Machine-learning estimates, not calculations

1. wurtzite AlN, Al-site Y paired with a vanadium interstitial: ML-HSE06 (remark: shallow levels aren't counted) transition level above valence band (+1/0) 4.1 eV
2. tungstenite (WS2) (P63/mmc), Re on W's site next to Sc on W's site: ML-predicted HSE06 (remark: shallow levels aren't counted) ε(0/-1) referenced to the valence band edge 0.15 eV
3. CuAu-type InGaAs2, single Na atom replacing Ga as a nearest neighbour of one C atom in place of a host As atom, an ordered alloy: surrogate HSE06 energy gain upon C_As(-1) + Na_Ga(0) → C_As–Na_Ga(-1) 0.43 eV
4. rock-salt MgO, Sc_Mg substitutional defect directly beside the Sr_Mg substitutional defect: estimated HSE06 (remark: shallow levels aren't counted) +1/0 thermodynamic level (from VBM) 6.18 eV
5. monoclinic ZrO2, In on Zr's site next to Sc on Zr's site: ML-estimated HSE06 (remark: shallow levels aren't counted) transition level above valence band (0/-2) 1.17 eV
6. Hf0.5Zr0.5O2 in hafnia's polar orthorhombic form, with Hf and Zr in alternate (001) planes, sodium substituting for zirconium next to interstitial copper: estimated HSE06 (remark: shallow levels aren't counted) E(+1/0) − E_VBM 1.08 eV
7. monoclinic HfO2, Zr substituting for Hf beside Be in place of one Hf atom: estimated HSE06 (remark: shallow levels aren't counted) E(+1/0) − E_VBM 0.72 eV
8. rutile SnO2, Re in interstitial configuration in charge state +3: ML-estimated HSE06 energy barrier for diffusion (excluding formation) 1.56 eV
9. beta-Si3N4, single As atom replacing Si directly beside the Ga-on-Si substitution: ML-predicted HSE06 (remark: shallow levels aren't counted) ε(0/-2) above the valence band maximum 4.07 eV
10. hexagonal GaN, Mg on the Ga sublattice and H at an interstitial site side by side: ML-HSE06 binding energy (positive if they attract) (between neutral defects) 4.18 eV
11. silicon, Li interstitial with Bi at a site normally held by Si as its nearest neighbour: ML-HSE06 binding energy (attraction positive) for Bi_Si(0) + Li_i(+1) + e⁻ → Bi_Si–Li_i(0) 0.18 eV
12. quartz-type GeO2, Si on O's site next to Zr on Ge's site: ML-estimated HSE06 (remark: shallow levels aren't counted) charge transition level (+2/+1) below the conduction band minimum 2.77 eV
13. alpha-SnO (P4/nmm), nearest-neighbor pair of a H interstitial and P on the O site: ML-predicted HSE06 pair binding energy for a Fermi level at mid-gap 0.61 eV
14. TiC (Fm-3m), substitutional Zr on the Ti sublattice diffusing with a Ti vacancy, rock-salt: ML-estimated r2SCAN rate-limiting migration barrier 5.18 eV
15. germanium, complex of a Cl interstitial and a Co interstitial: ML-HSE06 (remark: shallow levels aren't counted) ε(+1/0) − E_V 0.56 eV
16. InGaZnO4 (P2/m), nearest-neighbour pair of Ge occupying one Ga site and O at an interstitial site, an ordered alloy: ML-predicted HSE06 (remark: shallow levels aren't counted) E_C − ε(+2/+1) 2.91 eV
17. zinc-blende BN, 1NN complex of interstitial F with F at an interstitial site: ML-estimated HSE06 (remark: shallow levels aren't counted) ε(0/-1) measured down from the conduction band edge 2.93 eV
18. cuprite Cu2O, 1NN complex of Ge on the Cu sublattice with a single Hf atom replacing Cu: ML-estimated HSE06 binding energy at E_F = the valence band's top -0.33 eV
19. cubic Sc2O3 (Ia-3), Mn on Sc's site next to Ti on Sc's site: ML-HSE06 binding energy for Mn_Sc(-1) + Ti_Sc(+1) → Mn_Sc–Ti_Sc(0) 0.44 eV
20. monoclinic Ga2O3, interstitial Ga immediately neighbouring the Li_Ga substitutional defect: surrogate HSE06 (remark: shallow levels aren't counted) charge transition level (+2/+1) below the conduction band minimum 3.46 eV
21. bulk 2H-WSe2, Na on W's site next to Si on W's site: estimated HSE06 binding energy of the complex formed via Na_W(+1) + Si_W(0) → Na_W–Si_W(+1) 1.07 eV
22. 4H-SiC, extra F atom between lattice sites immediately neighbouring the In_C substitutional defect: ML-HSE06 (remark: shallow levels aren't counted) transition level above valence band (+1/0) 1.04 eV
23. Si2N2O (Cmc21), Ga_N substitutional defect and an extra Mn atom between lattice sites on neighbouring sites: ML-predicted HSE06 pair binding energy (Ga_N(+1) + Mn_i(+2) → Ga_N–Mn_i(+3)) 0.21 eV
24. hafnon, HfSiO4, nearest-neighbour pair of Hf at a site normally held by Si and interstitial Be: ML-estimated HSE06 (remark: shallow levels aren't counted) -2/-3 ionization level above the VBM 7.11 eV
25. wurtzite BeO, S interstitial [0]: surrogate r2SCAN migration energy 1.47 eV
26. α-Al2O3, hafnium substituting for aluminum paired with tin at an aluminum site: estimated HSE06 binding energy evaluated at the valence band's top -0.41 eV
27. ZnTe, interstitial C with charge -1, zinc-blende: ML-estimated r2SCAN migration enthalpy 0.62 eV
28. zinc-blende GaP, Ca_Ga-F_P pair: ML-estimated HSE06 charge-conserving binding energy for Ca_Ga(-1) + F_P(+2) → Ca_Ga–F_P(+1) 1.94 eV
29. zinc-blende GaAs (F-43m), As on Ga's site next to F on As's site: ML-predicted HSE06 (remark: shallow levels aren't counted) thermodynamic charge transition level (+2/0) from the valence band 0.54 eV
30. YF3, +2 state of interstitial Ge atoms, orthorhombic: estimated r2SCAN migration barrier 1.48 eV
31. zinc-blende CdTe, Ru on interstitial sites with charge +1: ML-estimated r2SCAN activation energy for migration 0.65 eV
32. TiO2 (I41/amd), F atom at an interstitial site, q = +1, anatase: estimated HSE06 migration barrier 1.98 eV